Machine-learning estimates, not calculations

Calculations on P4/nmm CaHCl(001) on C2/c Bi2Se3O10(110) with surrogate r2SCAN+rVV10 yield a work of separation of 0.32 J m⁻².